Estimated by a model fitted to DFT

| Formula | Functional | Work of separation [J/m²] |
|---|---|---|
| NiAs(101̄1) [P6₃/mmc] covered by Na(110) [Im3̄m] | ML-r²SCAN+rVV10 | 1.4 |